| Compound | Space group | Theory | Elastic constant (C12) [GPa] |
|---|---|---|---|
| Ir2PtGe | P4/mmm | ML-DFT-r2SCAN | 199 |
| TiIn3 | Pmmn | ML-DFT-r2SCAN | 50 |
| C3H6HfO7Sb | P-1 | ML-r²SCAN+rVV10 | 14 |
| NiBiMgNbO6 | Pc | ML-r²SCAN+U | 107 |
| BaAl2S4 | P-3 | ML-DFT-r2SCAN | 26 |
| Mg2ZrRh3 | Cmmm | ML-DFT-r2SCAN | 92 |
| SrPb2TeSe2 | P-3m1 | ML-r²SCAN+rVV10 | 24 |
| ThRh2Ge2 | I4/mmm | ML-DFT-r2SCAN | 119 |
| ScRh3Al2 | P-3m1 | ML-DFT-r2SCAN | 124 |
| ZrV2Cu3Tc3Pd3 | Pmmm | ML-DFT-r2SCAN | 169 |
| Ba2SnP2 | Cmc21 | ML-DFT-r2SCAN | 24 |
| Ta2In3Fe5Ru | P-43n | ML-DFT-r2SCAN | 103 |
| Ti2Ge3 | Immm | ML-DFT-r2SCAN | 79 |
| MgZr3Al2B12 | P-43m | ML-DFT-r2SCAN | 88 |
| MgPt2Se | P4/mmm | ML-DFT-r2SCAN | 93 |
| RaTi2Bi2O | P4/mmm | ML-DFT-r2SCAN | 46 |
| Sr4Al16CoNi3 | Pmma | ML-DFT-r2SCAN | 45 |
| Y3Rh4As4 | Immm | ML-DFT-r2SCAN | 101 |
| Li2ZnSnS4 | Pmn21 | ML-r²SCAN+rVV10 | 33 |
| EuNi2N2 | I4/mmm | ML-DFT-r2SCAN | 75 |
| C16H13BrOS | Cc | ML-r²SCAN+rVV10 | 8 |
| BaAg6Ir | C2/c | ML-DFT-r2SCAN | 58 |
| La2IrPd3Zn4 | P-4m2 | ML-DFT-r2SCAN | 82 |
| Ca3Al7O13H | R3c | ML-DFT-r2SCAN | 89 |